Machine-learning estimates, not calculations

quartz (silicon dioxide) in P3_221, trigonal, complex of a silicon monovacancy and a bromine-for-oxygen substitution (V_Si–Br_O) / ML-estimated HSE06 / binding energy (positive if they attract) (between neutral defects): 8.62 eV
bixbyite indium sesquioxide, complex of an interstitial hydrogen atom and a molybdenum-for-indium substitution (H_i–Mo_In) / estimated HSE06 / binding energy (positive if they attract) (Mo_In(+1) + H_i(+1) + e⁻ → Mo_In–H_i(+1)): -0.28 eV
beta-silicon nitride in P6_3/m, hexagonal, complex of a magnesium-for-silicon substitution and a lithium-for-silicon substitution (Mg_Si–Li_Si) / estimated HSE06 / binding energy (positive if they attract) (Li_Si(-2) + Mg_Si(-2) → Li_Si–Mg_Si(-4)): -1.48 eV
rhombohedral lanthanum aluminum oxide, interstitial platinum (Pt_i) diffusion, +2 charge state / ML-estimated r2SCAN / migration barrier: 1.94 eV
4H-silicon carbide, complex of an interstitial nickel atom and an interstitial potassium atom (Ni_i–K_i) / surrogate HSE06 (remark: shallow levels aren't counted) / transition level above valence band (+1/0): 2.44 eV
HZO (HfZrO4) in Pc, monoclinic, complex of an interstitial iron atom and a hafnium monovacancy (Fe_i–V_Hf), alloy with ordered site occupancy / ML-HSE06 / binding energy (positive if they attract) (between neutral defects): 7.25 eV
ferroelectric orthorhombic hafnium dioxide, complex of a lithium-for-hafnium substitution and a calcium-for-hafnium substitution (Li_Hf–Ca_Hf) / ML-estimated HSE06 (remark: shallow levels aren't counted) / transition level below conduction band (-2/-3): 4.38 eV
2H-tungsten disulphide in P6_3/mmc, hexagonal, complex of a tin-for-tungsten substitution and an oxygen-for-sulfur substitution (Sn_W–O_S) / ML-predicted HSE06 (remark: shallow levels aren't counted) / transition level above valence band (0/-1): 0.24 eV
zinc(II) oxide (ZnO), complex of a silicon-for-oxygen substitution and a magnesium-for-zinc substitution (Si_O–Mg_Zn) / ML-HSE06 (remark: shallow levels aren't counted) / transition level above valence band (+1/0): 1.16 eV
boron nitride (BN) in F-43m, cubic, complex of an interstitial hydrogen atom and a calcium-for-boron substitution (H_i–Ca_B) / ML-HSE06 / binding energy (positive if they attract) (Ca_B(-1) + H_i(+1) → Ca_B–H_i(0)): 2.63 eV
monoclinic gallia, complex of an yttrium-for-gallium substitution and a boron-for-gallium substitution (Y_Ga–B_Ga) / ML-predicted HSE06 / binding energy (positive if they attract) (B_Ga(0) + Y_Ga(0) → B_Ga–Y_Ga(0)): 0.37 eV
gallium(III) arsenide (GaAs), interstitial palladium (Pd_i) diffusion, neutral / ML-r2SCAN / migration barrier: 0.33 eV